Within ML-r²SCAN+rVV10, I4/mmm NbPd3(001) on Pnnm FeP2(101) (remark: this method failed a lab check) is found to have a work of separation of 4.28 J/m².

an orthorhombic NiSi(111)/cubic PbSe(111) junction was studied in ML-r²SCAN+rVV10 (remark: this method failed a lab check), where its work of separation equals 1.10 J/m².

Within ML-r²SCAN+rVV10, Fm-3m K2Se(110) on Pm-3m TlCl(110) (remark: this method failed a lab check) is found to have a work of separation of 0.60 J/m².

Within ML-r²SCAN+rVV10, a tetragonal CuInS2(101)/monoclinic Al2O3(100) junction (remark: this method failed a lab check) is found to have a work of separation of 0.32 J/m².

a hexagonal Mg(10-11)/cubic Cu(110) junction, coincidence cell 2 was studied in ML-r²SCAN+rVV10 (remark: this method failed a lab check), where its work of separation equals 2.49 J/m².

Within ML-r²SCAN+rVV10, an orthorhombic Cu2SnTe3(010)/rhombohedral NaScO2(0001) junction (remark: this method failed a lab check) is found to have a work of separation of 0.37 J/m².

Within ML-r²SCAN+rVV10, an orthorhombic SrNbO3(010)/cubic ScPt3(110) junction, coincidence cell 2 (remark: this method failed a lab check) is found to have a work of separation of 3.16 J/m².

Fm-3m PbS(111) on Pnma BaCu2S2(001) was studied in ML-r²SCAN+rVV10 (remark: this method failed a lab check), where its work of separation equals 0.97 J/m².

Within ML-r²SCAN+rVV10, Cm ScAl3N4(010) [wurtzite (11-20)] on Fd-3m Ge(100) (remark: this method failed a lab check) is found to have a work of separation of 1.48 J/m².

Within ML-r²SCAN+rVV10, a hexagonal Mn5Ge3(10-10)/trigonal GaPO4(10-12) junction (remark: this method failed a lab check) is found to have a work of separation of 1.66 J/m².

a tetragonal Hf3Ge(100)/cubic Ni(100) junction was studied in ML-r²SCAN+rVV10 (remark: this method failed a lab check), where its work of separation equals 4.54 J/m².

Within ML-r²SCAN+rVV10, a cubic CoGa(110)/cubic Pd(111) junction (remark: this method failed a lab check) is found to have a work of separation of 3.90 J/m².

P3221 SiO2(01-11) on Fddd RuAl2(001) was studied in ML-r²SCAN+rVV10 (remark: this method failed a lab check), where its work of separation equals 1.88 J/m².

Within ML-r²SCAN+rVV10, an orthorhombic BaTiO3(010)/tetragonal SnO2(101) junction (remark: this method failed a lab check) is found to have a work of separation of 1.76 J/m².

Pmn21 Cu2HgSiSe4(010) on Fd-3m Si(111) was studied in ML-r²SCAN+rVV10 (remark: this method failed a lab check), where its work of separation equals 1.42 J/m².

Within ML-r²SCAN+rVV10, Cmcm YBO3(100) on I4/mmm Ba2HfS4(001) (remark: this method failed a lab check) is found to have a work of separation of 1.03 J/m².

Within ML-r²SCAN+rVV10, a W(110) [Im-3m]/orthorhombic La3TaO7(110) junction, coincidence cell 2 (remark: this method failed a lab check) is found to have a work of separation of 1.45 J/m².

Within ML-r²SCAN+rVV10, a cubic K2S(110)/trigonal ThCu2P2(0001) junction (remark: this method failed a lab check) is found to have a work of separation of 0.69 J/m².

a monoclinic In2Si2O7(010)/tetragonal CuInS2(101) junction was studied in ML-r²SCAN+rVV10 (remark: this method failed a lab check), where its work of separation equals 1.06 J/m².

Within ML-r²SCAN+rVV10, a monoclinic InGa3N4(010) [wurtzite (11-20)]/orthorhombic Na2S5(011) junction (remark: this method failed a lab check) is found to have a work of separation of 0.63 J/m².

a cubic NaI(100)/TiO2(110) [P4_2/mnm] junction was studied in ML-r²SCAN+rVV10 (remark: this method failed a lab check), where its work of separation equals 0.38 J/m².

P42/mnm MgF2(110) on P63mc ZnO(11-20) was studied in ML-r²SCAN+rVV10 (remark: this method failed a lab check), where its work of separation equals 0.84 J/m².

Within ML-r²SCAN+rVV10, an orthorhombic PbZrO3(001)/cubic GaN(110) junction (remark: this method failed a lab check) is found to have a work of separation of 1.93 J/m².

Within ML-r²SCAN+rVV10, Fm-3m Ni(111) on Fm-3m MgO(100), fit 2 (remark: this method failed a lab check) is found to have a work of separation of 0.98 J/m².